Task: estimate the ML-r2SCAN result for the Pd–Y exchange defect in orthorhombic Y6PdCu5 [Cmmm] (charge: 0).
Answer: close anti-site pair energy 2.25 eV

Q: What does ML-r2SCAN give for the Cu–Pt exchange defect in hexagonal PtCu [P-6m2] (charge: 0)?
A: The close anti-site pair energy is 0.43 eV.

Task: estimate the ML-r2SCAN result for Ta and Pd on each other's sites in Ta6PdRu9Rh2 [I41/amd] (charge: 0).
Answer: close anti-site pair energy 0.20 eV

Q: What does ML-r2SCAN give for the Sn–La exchange defect in orthorhombic La2SnN [Cccm] (charge: 0)?
A: The close anti-site pair energy is 4.12 eV.

Task: estimate the ML-r2SCAN result for B and Ni on each other's sites in Ga5Ni3B [P63/mcm] (charge: 0).
Answer: close anti-site pair energy 1.66 eV

Task: estimate the ML-r2SCAN result for the Al–Mn exchange defect in hexagonal Mn3Al2Ga [P63/mmc] (charge: 0).
Answer: close anti-site pair energy 0.58 eV

Q: What does ML-r2SCAN give for the Si–Zr exchange defect in orthorhombic ZrSi [Pnma] (charge: 0)?
A: The close anti-site pair energy is 5.86 eV.

Q: What does ML-r2SCAN give for the Hf–Ti exchange defect in cubic ordered Hf0.125Ti0.875Ge [Fm-3m] (charge: 0)?
A: The close anti-site pair energy is -0.05 eV.

Task: estimate the ML-r2SCAN result for the Pb–Ge exchange defect in monoclinic PbGe2O6 [C2/m] (charge: 0).
Answer: close anti-site pair energy 2.65 eV

Q: What does ML-r2SCAN give for the Zn–Rh exchange defect in monoclinic Rh2Zn [C2/m] (charge: 0)?
A: The close anti-site pair energy is 0.25 eV.

Task: estimate the ML-r2SCAN result for the Bi–Nb exchange defect in monoclinic BiNbO4 [P2/c] (charge: 0).
Answer: close anti-site pair energy 1.81 eV

Q: What does ML-r2SCAN give for Ti and Mg on each other's sites in MgTiO3 [C2/c] (charge: 0)?
A: The close anti-site pair energy is 1.08 eV.

Q: What does ML-r2SCAN give for P and Ti on each other's sites in Ti2PC [P63/mmc] (charge: 0)?
A: The close anti-site pair energy is 6.62 eV.

Task: estimate the ML-r2SCAN result for the Zn–Nb exchange defect in orthorhombic NbZn3 [Pmmn] (charge: 0).
Answer: close anti-site pair energy 2.02 eV

Q: What does ML-r2SCAN give for Ag and Cd on each other's sites in Cd3Cu2Ag5F15 [P21] (charge: 0)?
A: The close anti-site pair energy is 0.40 eV.

Task: estimate the ML-r2SCAN result for the Sr–At exchange defect in trigonal SrAt2 [P-3m1] (charge: 0).
Answer: close anti-site pair energy 6.09 eV

Q: What does ML-r²SCAN+rVV10 give for the Cd–Mg exchange defect in cubic ordered Mg0.25Cd0.75Se [P-43m] (charge: 0)?
A: The close anti-site pair energy is 0.00 eV.

Task: estimate the ML-r2SCAN result for the Cu–Ca exchange defect in tetragonal CaZnCu4Ni [P4/mmm] (charge: 0).
Answer: close anti-site pair energy 1.49 eV

Task: estimate the ML-r2SCAN result for the K–Ca exchange defect in rhombohedral K2Ca2(CO3)3 [R3] (charge: 0).
Answer: close anti-site pair energy 1.01 eV

Q: What does ML-r2SCAN give for the Sn–V exchange defect in tetragonal SnV4Se8 [I-4m2] (charge: 0)?
A: The close anti-site pair energy is 1.42 eV.

Q: What does ML-r²SCAN+U give for the Si–V exchange defect in tetragonal Ba2VSi2O8 [P4bm] (charge: 0)?
A: The close anti-site pair energy is 2.14 eV.

Q: What does ML-r2SCAN give for the Nb–Cr exchange defect in tetragonal Nb3Cr7Mo3O21 [P-42m] (charge: 0)?
A: The close anti-site pair energy is 0.53 eV.

Task: estimate the ML-r2SCAN result for the Hf–Ir exchange defect in cubic Y2HfCu17SnIr2 [F-43m] (charge: 0).
Answer: close anti-site pair energy 1.28 eV

Task: estimate the ML-r2SCAN result for the Mo–Y exchange defect in rhombohedral Y6MoO12 [R-3] (charge: 0).
Answer: close anti-site pair energy 1.58 eV

Task: estimate the ML-r2SCAN result for the Y–Sn exchange defect in hexagonal Y5AgSn3 [P63/mcm] (charge: 0).
Answer: close anti-site pair energy 2.87 eV

Task: estimate the ML-r2SCAN result for Ga and Bi on each other's sites in Cd8Ga8BiP7S8 [P1] (charge: 0).
Answer: close anti-site pair energy 1.04 eV

Task: estimate the ML-r2SCAN result for the Gd–Ta exchange defect in orthorhombic GdTaO4 [Cmc21] (charge: 0).
Answer: close anti-site pair energy 2.40 eV

Q: What does ML-r2SCAN give for the As–Zn exchange defect in orthorhombic ZnAs (charge: 0)?
A: The close anti-site pair energy is 2.32 eV.

Task: estimate the ML-r2SCAN result for the Rh–Sc exchange defect in cubic Sc3Rh20B6 [Fm-3m] (charge: 0).
Answer: close anti-site pair energy 1.88 eV

Q: What does ML-r²SCAN+U give for the In–F exchange defect in cubic MnInF3 [P213] (charge: 0)?
A: The close anti-site pair energy is 3.25 eV.

Task: estimate the ML-r2SCAN result for the Mg–As exchange defect in tetragonal Mg3As2O8 [P4/n] (charge: 0).
Answer: close anti-site pair energy 4.62 eV

Task: estimate the ML-r2SCAN result for Hf and Ni on each other's sites in Hf2V5Ni3 [P2/m] (charge: 0).
Answer: close anti-site pair energy 1.37 eV